Surrogate-model predictions

osmium dioxide (101) with a CuZn(110) overlayer / estimated r2SCAN+rVV10 (remark: this method has passed no lab check, and failed one on pairs that react) / reversible work per unit area to separate the interface into two free surfaces: 1.89 J m⁻²
zirconium nitride (110) with a zirconium(0001) overlayer / estimated r2SCAN+rVV10 (remark: this method has passed no lab check, and failed one on pairs that react) / reversible work per unit area to separate the interface into two free surfaces: 3.93 J m⁻²
hexagonal palladium monotelluride (101̄0) grown on hexagonal beryllium oxide (101̄0) / estimated r2SCAN+rVV10 (remark: this method failed a lab check: work of separation) / work per unit area to separate the interface into two free surfaces: 0.27 J m⁻²
titanium disilicide (001) (Fddd) grown on cubic scandium antimonide (100) / estimated r2SCAN+rVV10 / work per unit area to separate the interface into two free surfaces: 1.72 J m⁻²
tetragonal ditantalum silicide (112) grown on trigonal discandium carbide (101̄0) / estimated r2SCAN+rVV10 / work per unit area to separate the interface into two free surfaces: 2.83 J m⁻²
Fm-3m LaBi(100) on P212121 BaGeO3(001) / estimated r2SCAN+rVV10 (remark: this method failed a lab check: work of separation) / work per unit area to separate the interface into two free surfaces: 0.93 J m⁻²
anti-ThCr2Si2-type Gd₂BiO₂(101) grown on rhombohedral gallium oxide (011̄2) / estimated r2SCAN+rVV10 (remark: this method failed a lab check: work of separation) / work per unit area to separate the interface into two free surfaces: 1.81 J m⁻²
Cmcm TiSi2(010) on Cmcm Pd3S(001) / estimated r2SCAN+rVV10 / work per unit area to separate the interface into two free surfaces: 3.36 J m⁻²
tetragonal lead titanate (210) grown on tetragonal AlInAs₂(100) [zincblende (110)] / estimated r2SCAN+rVV10 / work per unit area to separate the interface into two free surfaces: 0.97 J m⁻²
orthorhombic Ir₂Si(010) grown on cubic cadmium telluride (110) / estimated r2SCAN+rVV10 (remark: this method failed a lab check: work of separation) / work per unit area to separate the interface into two free surfaces: 1.36 J m⁻²
rhombohedral KNdTe₂(101̄1) grown on cubic gallium antimonide (110) / estimated r2SCAN+rVV10 / work per unit area to separate the interface into two free surfaces: 0.26 J m⁻²
tetragonal barium titanate (110) grown on tetragonal Na₂HgO₂(110) / estimated r2SCAN+rVV10 / work per unit area to separate the interface into two free surfaces: 0.77 J m⁻²
B2 TiRe(100) grown on rhombohedral KPrTe₂(101̄4) / estimated r2SCAN+rVV10 (remark: this method failed a lab check: work of separation) / work per unit area to separate the interface into two free surfaces: 1.79 J m⁻²
tetragonal ditantalum boride (101) grown on cubic ZrRh₃(100) / estimated r2SCAN+rVV10 / work per unit area to separate the interface into two free surfaces: 5.39 J m⁻²
tetragonal titanium hydride (101) grown on Cu3Au-type PaIr₃(100) / estimated r2SCAN+rVV10 / work per unit area to separate the interface into two free surfaces: 3.49 J m⁻²
cubic YPt₃(111) grown on cubic rubidium selenide (111) / estimated r2SCAN+rVV10 (remark: this method failed a lab check: work of separation) / work per unit area to separate the interface into two free surfaces: 0.98 J m⁻²
fcc silver(111) grown on orthorhombic BaPdS₂(010) / estimated r2SCAN+rVV10 (remark: this method failed a lab check: work of separation) / work per unit area to separate the interface into two free surfaces: 0.79 J m⁻²
P63/mmc WB2(10-12) on Pm-3m ScAl3(111) / estimated r2SCAN+rVV10 / work per unit area to separate the interface into two free surfaces: 3.24 J m⁻²
orthorhombic Ru₅Si₃(100) grown on orthorhombic diniobium carbide (100) / estimated r2SCAN+rVV10 / work per unit area to separate the interface into two free surfaces: 4.96 J m⁻²
trigonal zirconium ditelluride (0001) grown on hexagonal manganese arsenide (101̄1) / estimated r2SCAN+rVV10 / work per unit area to separate the interface into two free surfaces: 0.66 J m⁻²
molybdenum disilicide (101) with a zinc(0001) overlayer / estimated r2SCAN+rVV10 (remark: this method has passed no lab check, and failed one on pairs that react) / reversible work per unit area to separate the interface into two free surfaces: 1.91 J m⁻²
hexagonal carbon(0001) grown on tetragonal FeNi(001) / estimated r2SCAN+rVV10 / work per unit area to separate the interface into two free surfaces: 0.92 J m⁻²
Pm-3m YPt3(111) on P3121 GeO2(10-10) / estimated r2SCAN+rVV10 (remark: this method failed a lab check: work of separation) / work per unit area to separate the interface into two free surfaces: 2.94 J m⁻²
cubic PtSn₂(111) grown on orthorhombic silver copper sulfide (001) / estimated r2SCAN+rVV10 (remark: this method failed a lab check: work of separation) / work per unit area to separate the interface into two free surfaces: 1.37 J m⁻²
hexagonal tantalum diboride (101̄2) grown on orthorhombic LiC(011) / estimated r2SCAN+rVV10 (remark: this method failed a lab check: work of separation) / work per unit area to separate the interface into two free surfaces: 1.96 J m⁻²
body-centered tetragonal indium(101) grown on TiSi2-type RuAl₂(001) / estimated r2SCAN+rVV10 (remark: this method failed a lab check: work of separation) / work per unit area to separate the interface into two free surfaces: 1.89 J m⁻²
rhombohedral SrSn₂As₂(0001) grown on hexagonal Ru₇B₃(0001) / estimated r2SCAN+rVV10 / work per unit area to separate the interface into two free surfaces: 2.66 J m⁻²
cubic ScPd₃(100) grown on monoclinic strontium dialuminate (110) / estimated r2SCAN+rVV10 (remark: this method failed a lab check: work of separation) / work per unit area to separate the interface into two free surfaces: 1.92 J m⁻²
Pnnm NiSb2(010) on Pm-3m ZrRu(110) / estimated r2SCAN+rVV10 / work per unit area to separate the interface into two free surfaces: 2.49 J m⁻²
orthorhombic barium germanate (001) grown on trigonal tellurium(101̄0) / estimated r2SCAN+rVV10 / work per unit area to separate the interface into two free surfaces: 0.43 J m⁻²
tetragonal pentaniobium trisilicide (110) grown on cubic MgAg(100) / estimated r2SCAN+rVV10 / work per unit area to separate the interface into two free surfaces: 2.59 J m⁻²
cubic PdCu₃(111) grown on cubic boron phosphide (110) / estimated r2SCAN+rVV10 (remark: this method failed a lab check: work of separation) / work per unit area to separate the interface into two free surfaces: 2.55 J m⁻²